Machine-learning estimates, not calculations

crystal	method	remark	ideal work of separation (W_sep) [J/m²]
Ta2Si(101) [I4/mcm]/MgMoN2(0001) [P63/mmc] stack	ML-predicted r2SCAN+rVV10	this method failed a lab check: work of separation	1.9
La4Ti3O12(0001) [R-3]/Na3Sb(10-10) [P63/mmc] stack	ML-predicted r2SCAN+rVV10	-	1.2